Predictions of a model fitted to DFT (not calculations).

[ML-r2SCAN meta-GGA] Fe7Mn3 in C2/m: formation enthalpy = 0.08 eV atom⁻¹
[ML-r2SCAN+rVV10] AgRhTe4 in P2/m: formation enthalpy = -0.24 eV atom⁻¹